Estimated by a model fitted to DFT

C in Fd-3m, cubic, F-Be pair (F<sub>i</sub>–Be<sub>C</sub>) by ML-estimated HSE06 (remark: shallow levels aren't counted) -> trap depth E<sub>c</sub> − E<sub>t</sub> (0/-1) 4.37 eV